Machine-learning estimates, not calculations

We ran estimated r2SCAN+rVV10 on R-3m CuInO2(01-12) on F-43m LuNiSb(110) and found that its work of separation is 1.99 J/m².
When the cubic rubidium auride oxide (110)/cubic aluminum arsenide (100) interface is calculated with estimated r2SCAN+rVV10, the work of separation is 0.69 J/m².
We ran estimated r2SCAN+rVV10 on the orthorhombic titanium monosilicide (110)/hexagonal tungsten carbide (11-20) interface and found that its work of separation is 3.88 J/m².
We ran estimated r2SCAN+rVV10 on the hexagonal sodium phosphide (10-10)/antifluorite sodium oxide (111) interface and found that its work of separation is 0.36 J/m².
When the cubic scandium trialuminide (111)/cubic Co<sub>2</sub>MnGa(110) interface is calculated with estimated r2SCAN+rVV10, the work of separation is 3.49 J/m².
When the cubic Nb<sub>3</sub>Al<sub>2</sub>C(110)/hexagonal Nb<sub>3</sub>Se<sub>4</sub>(10-10) interface is calculated with estimated r2SCAN+rVV10, the work of separation is 2.16 J/m².
When the cubic Cu<sub>3</sub>Au(100)/orthorhombic hafnium disilicide (001) interface is calculated with estimated r2SCAN+rVV10, the work of separation is 3.21 J/m².
We ran estimated r2SCAN+rVV10 on CuAu(101) in contact with Si-terminated cobalt monosilicide (111) (FeSi type) (remark: this method has passed no lab check, and failed one on pairs that react) and found that its work of separation is 2.9 J/m².
When the hexagonal molybdenum mononitride (11-20)/body-centered tetragonal indium(101) interface is calculated with estimated r2SCAN+rVV10, the work of separation is 2.13 J/m².
When the tetragonal Cu<sub>2</sub>CdSiTe<sub>4</sub>(110)/rhombohedral RbYS<sub>2</sub>(10-14) interface is calculated with estimated r2SCAN+rVV10, the work of separation is 0.44 J/m².
We ran estimated r2SCAN+rVV10 on P-4m2 InGaAs2(100) [zincblende (110)] on P41212 SiO2(100) and found that its work of separation is 1.58 J/m².
When the β′-NbRu(101)/fcc thorium(111) interface is calculated with estimated r2SCAN+rVV10, the work of separation is 3.4 J/m².
When the MoSi2-type TaNi<sub>2</sub>(112)/cubic calcium sulfide (100) interface is calculated with estimated r2SCAN+rVV10 (remark: this method failed a lab check: work of separation), the work of separation is 1.28 J/m².
When nickel monoaluminide (110) in contact with niobium pentoxide (100) (B-type pentoxide type) is calculated with estimated r2SCAN+rVV10 (remark: this method failed a lab check: a work of adhesion's change between two substrates), the work of separation is 0.98 J/m².
We ran estimated r2SCAN+rVV10 on the hexagonal tungsten carbide (11-20)/tetragonal Ba<sub>2</sub>Nb<sub>5</sub>O<sub>9</sub>(001) interface and found that its work of separation is 2.02 J/m².
We ran estimated r2SCAN+rVV10 on the orthorhombic Pt<sub>2</sub>Ge<sub>3</sub>(100)/β-Mo<sub>2</sub>N(001) interface and found that its work of separation is 2.75 J/m².
We ran estimated r2SCAN+rVV10 on the bcc sodium(110)/pyrite-type palladium diarsenide (100) interface and found that its work of separation is 1.49 J/m².
When AgMg(110) on TiO2(101) (anatase structure) is calculated with estimated r2SCAN+rVV10 (remark: this method failed a lab check: a work of adhesion's change between two substrates), the work of separation is 0.98 J/m².
When the tetragonal Ba<sub>2</sub>Nb<sub>5</sub>O<sub>9</sub>(001)/hexagonal cadmium(0001) interface is calculated with estimated r2SCAN+rVV10, the work of separation is 0.89 J/m².
We ran estimated r2SCAN+rVV10 on the bcc lithium(100)/bcc sodium(110) interface and found that its work of separation is 0.65 J/m².
We ran estimated r2SCAN+rVV10 on the β-Ta<sub>2</sub>N(0001)/rhombohedral RbPrSe<sub>2</sub>(10-14) interface (remark: this method failed a lab check: work of separation) and found that its work of separation is 1.55 J/m².
When the tetragonal zirconium dihydride (101)/hexagonal hafnium(10-10) interface is calculated with estimated r2SCAN+rVV10, the work of separation is 2.72 J/m².
When the antifluorite sodium oxide (111)/scheelite-type SrZnF<sub>4</sub>(112) interface is calculated with estimated r2SCAN+rVV10, the work of separation is 0.63 J/m².
When the cubic hafnium nitride (100)/rhombohedral nickel carbide (11-23) interface is calculated with estimated r2SCAN+rVV10, the work of separation is 3.22 J/m².